Machine-learning estimates, not calculations

Crystal	Symmetry	System	Functional	Result
monoclinic HfO2	-	complex of In at a Hf site and Ni substituting for Hf	ML-HSE06	binding energy for In_Hf(-1) + Ni_Hf(-3) → In_Hf–Ni_Hf(-4) -0.4 eV
wurtzite GaN	-	1NN complex of the Sc_Ga substitutional defect with Ta substituting for Ga	ML-predicted HSE06	fixed-charge binding energy (q = +1) 0.27 eV
4H-SiC	-	Ti on C's site next to Zn on C's site	ML-predicted HSE06	fixed-charge binding energy for Ti_C(0) + Zn_C(0) → Ti_C–Zn_C(0) 1.19 eV
alpha-Al2O3	R-3c	Ge on Al's site next to Li on Al's site	estimated HSE06	equilibrium binding energy at mid-gap 1.18 eV
silicon	-	iron interstitial next to an iron interstitial	surrogate HSE06	binding energy of the pair in charge state +1 0.34 eV
wurtzite AlN	-	Li_Al-Mn_Al complex	ML-predicted HSE06	binding energy of the neutral pair 1.6 eV